According to ML-r2SCAN meta-GGA, amorphous Ti48B42Mg10 (remark: a learned potential made the glass; the modulus is about 15% above a fully relaxed glass's) has a Young's modulus of 168 GPa.
According to ML-HSE06 hybrid DFT, CuAlCOCl₄ [P1̄] has a predicted band gap of 5.37 eV.
According to ML-r2SCAN+rVV10, B₁₂H₁₀C₁₄N₈O₁₃ [P1̄] has a mean electron effective mass of 6.9 electron masses.
At the ML-HSE06 with spin–orbit coupling level, In0.25Al0.75P/GaAs0.5P0.5 on GaAs(001) (remark: this method failed a lab check) shows a hole barrier from the first layer into the second of -0.68 eV.
At the ML-r2SCAN with hybrid band edges level, amorphous ZrO₂ on a WS₂ monolayer substrate (remark: a learned potential made the glass; this method failed a lab check) shows an electron barrier of 1.41 eV.
At the ML-r2SCAN+rVV10 level, the CoSi₂(111)–Re(0001) interface (remark: this method failed a lab check) shows a work of separation of 4.30 J/m².
At the ML-r2SCAN meta-GGA level, KIn(CO3)2 [P-42m] shows a formation energy of -1.69 eV per atom.
At the ML-r2SCAN+rVV10 level, ordered IrSb₁.₅As₁.₅ [R3̄] shows a mean lattice thermal conductivity with one isotope of each element at 300 K by the Boltzmann equation in r2SCAN of 14.0 W/(m K).